# ML estimates for real and hypothetical materials

ML-r²SCAN with HSE06 band edges run on AuGa on Ga2AsSb(110) (remark: this method failed a lab check) finished: n-type Schottky barrier = 0.27 eV
ML-r²SCAN with HSE06 band edges run on YAu/CdTe(110) (remark: this method failed a lab check) finished: n-type Schottky barrier = -0.10 eV
ML-r²SCAN with HSE06 band edges run on Sm/SiGe(001) (remark: this method failed a lab check; 4f levels left out) finished: n-type Schottky barrier = 0.28 eV
ML-r²SCAN with HSE06 band edges run on Hf on Ge(001) (remark: this method failed a lab check) finished: n-type Schottky barrier = 0.40 eV